Output of a DFT surrogate for materials that may not exist

Formula; Theory; Remark; Conduction-band offset (Al0.375Ga0.625As minus In0.5Ga0.5P) [eV]
InxGa1−xP (x = 0.5)/AlxGa1−xAs (x = 0.375) heterojunction, (110) orientation, at the in-plane lattice constant of AlAs; ML-HSE06+SOC; this method failed a lab check; 0.14